{"formula": "Zn₉Ir₂Tb", "sg": "I4₁/amd", "xc": "ML-r2SCAN", "plasma frequency ω_p [eV]": 3.22}
{"formula": "Sc4AlIn2SiGeC2", "sg": "P4mm", "xc": "ML-r2SCAN", "plasma frequency ω_p [eV]": 3.87}
{"formula": "Sn₂AgSr", "sg": "Cmcm", "xc": "ML-r2SCAN", "plasma frequency ω_p [eV]": 4.25}
{"formula": "Ag₃Zr₆Hf₂AsP₄", "sg": "P4mm", "xc": "ML-r2SCAN", "plasma frequency ω_p [eV]": 3.17}